Estimates from a network trained on simulations for real and hypothetical materials (not calculations)

ML-r2SCAN meta-GGA predicts that Au3La2MgSc4 (space group P-4m2) has a −ε1/ε2 at 633 nm of 0.21. ML-r2SCAN meta-GGA gives HfNb4Sb7ScZn (space group R3m) a −ε1/ε2 at 633 nm of 0.00. ML-r2SCAN meta-GGA predicts that B20Nb4Ti11 (space group Immm) has a −ε1/ε2 at 633 nm of 0.00. ML-r2SCAN+rVV10 gives Pd2Au2MoTe5 (space group C2/m) a −ε1/ε2 at 633 nm of 0.05. ML-r2SCAN meta-GGA gives NbW3 (space group Fm-3m) a −ε1/ε2 at 633 nm of 0.13. ML-r2SCAN meta-GGA gives HfNi6Sr5 (space group Cmmm) a −ε1/ε2 at 633 nm of 0.33. ML-r2SCAN meta-GGA gives Ni5Ag3Hg3 (space group P1) a −ε1/ε2 at 633 nm of 0.37. ML-r2SCAN meta-GGA gives GaIn8 (space group I4/mmm) a −ε1/ε2 at 633 nm of 2.78. ML-r2SCAN meta-GGA predicts that CaCu2Ga2Y7Zn3 (space group C2) has a −ε1/ε2 at 633 nm of 0.11. ML-r2SCAN meta-GGA gives AuBi4Pd5 (space group I4) a −ε1/ε2 at 633 nm of 0.59. ML-r2SCAN meta-GGA predicts that AlGaNi4Pt6Zn6 (space group Amm2) has a −ε1/ε2 at 633 nm of 0.44. ML-r2SCAN meta-GGA predicts that Cr2Fe3Si (space group P6_3/mmc) has a −ε1/ε2 at 633 nm of 0.03. ML-r2SCAN meta-GGA gives Au3Ti4Zn2 (space group P3) a −ε1/ε2 at 633 nm of 0.09. ML-r2SCAN meta-GGA gives BaYPt4Ge4 (space group P4mm) a −ε1/ε2 at 633 nm of 0.49. ML-r2SCAN meta-GGA predicts that Ag4AlBaSi2 (space group R-3m) has a −ε1/ε2 at 633 nm of 0.08. ML-r2SCAN meta-GGA gives Bi6Ir5Ni5Sr2 (space group Cccm) a −ε1/ε2 at 633 nm of 0.10. ML-r2SCAN meta-GGA gives Pd5SiZn2 (space group Pbam) a −ε1/ε2 at 633 nm of 0.53. ML-r2SCAN meta-GGA predicts that Al6Hf2Ni5Zr4 (space group P4mm) has a −ε1/ε2 at 633 nm of 0.03. ML-r2SCAN meta-GGA predicts that InPd2Ti (space group P4/mmm) has a −ε1/ε2 at 633 nm of 0.06. ML-r2SCAN meta-GGA gives MnMo6 (space group R-3m) a −ε1/ε2 at 633 nm of 0.06. ML-r2SCAN meta-GGA predicts that AsHgPd5 (space group P4/mmm) has a −ε1/ε2 at 633 nm of 0.25. ML-r2SCAN meta-GGA gives Ni6AuAl2 (space group C2/m) a −ε1/ε2 at 633 nm of 0.46. ML-r2SCAN meta-GGA gives Ba5In6Y (space group Immm) a −ε1/ε2 at 633 nm of 0.30. ML-r2SCAN meta-GGA predicts that AgMgSr3 (space group Cmcm) has a −ε1/ε2 at 633 nm of 1.08. ML-r2SCAN meta-GGA gives BaSr2LaPt (space group P4/mmm) a −ε1/ε2 at 633 nm of 0.35. ML-r2SCAN meta-GGA gives Ag3Cu4MgY2 (space group P-4m2) a −ε1/ε2 at 633 nm of 1.66. ML-r2SCAN meta-GGA gives Mg2Zn6Cu2Pd8Pt7 (space group Cmcm) a −ε1/ε2 at 633 nm of 0.38. ML-r2SCAN+rVV10 gives In2TeY (space group P4/mmm) a −ε1/ε2 at 633 nm of 0.45. ML-r2SCAN meta-GGA gives Co2NW2Y (space group I4/mmm) a −ε1/ε2 at 633 nm of 0.01. ML-r2SCAN meta-GGA predicts that CuTiZnZr (space group P4mm) has a −ε1/ε2 at 633 nm of 0.08. ML-r2SCAN meta-GGA predicts that BrHHf12LiNa (space group I4/mmm) has a −ε1/ε2 at 633 nm of 0.04. ML-r2SCAN meta-GGA predicts that MoW2Zr (space group Fm-3m) has a −ε1/ε2 at 633 nm of 0.20.